Estimates, from a fitted model

Columns: ML-estimated incompressibility [GPa]; ML-estimated total thermal conductivity [W/(m K)]; ML-estimated highest phonon frequency [THz]; ML-estimated isotropic shear modulus [GPa]
La4.9Nd0.1Mn5O17.05: 161 2.92 20 81
GaPt2Zr2Ge: 172 2.95 7.7 80
BGe2N: 142 38.8 26 96
EuGe6: 64 7.1 7.5 37.2
FeBrO: 32.6 6.9 18 18.7
BaCsCl3: 21.1 0.85 5.6 9.7
Au0.8Ge0.2: 127 28.5 4.9 19.9
MgCr: 65 17.6 8.1 34.2
Sn3Sb3.72Te3.28: 37.1 4.31 3.3 20.8
Ta2VIn: 162 11.7 8.1 69
Cu23Sc6: 119 65 8.0 49.6
TaAuO4: 109 6.1 25 52
Cr4InKO8: 165 4.40 21 68
Ge5Re2: 168 14.0 8.3 106
TiBr: 34.3 3.35 7.9 20.2
RhAs0.8712P0.0968: 174 7.5 11 69
ZnH2WO5: 57 1.85 74 28.6
TbSnGe0.85Tl0.15: 67 11.6 6.3 34.8
CaDy: 26.7 26.3 4.0 13.9
H0.04Hf0.96C0.5N0.35: 259 38.9 21 183
Fe2As2O5N2: 60 3.64 33 28.3
FePd2Zr2: 146 9.5 7.0 41.3
CdN2Sr: 75 3.33 24 45.3
Ni5Zr13O30: 173 3.37 23 78
Ni2O: 179 23.9 14 56
Mo4NaK5Cl2O12: 28.9 1.64 28 14.8
Ba2CaSi2O7: 89 1.78 30 41.7
Ga0.0208In0.6712Pd0.848Au0.46: 131 32.6 5.8 34.6
Ru4TmP12: 181 6.4 15 100
ZrCdS3: 63 1.72 11 25.2
Cu2C: 145 25.9 22 59
Pt0.97Sb0.03N2O6: 25.0 3.90 47 14.0